Values estimated by a neural network for possibly hypothetical materials (not calculations).

When the (111) AlV<sub>3</sub> surface [Pm-3n] is calculated with ML-r²SCAN, the surface energy σ is 2.40 J/m2.

We ran ML-r²SCAN on the (101) Cd<sub>3</sub>Mg<sub>8</sub>CaSe<sub>12</sub> surface [P1] and found that its surface energy σ is 0.48 J/m2.

When the (010) surface of SrPd [Cmcm] is calculated with ML-r2SCAN+rVV10, the surface energy σ is 0.57 J/m2.

When the (111) Ni<sub>10</sub>Mg<sub>5</sub>O<sub>24</sub> surface [Pm-3m] is calculated with ML-r²SCAN, the surface energy σ is 1.37 J/m2.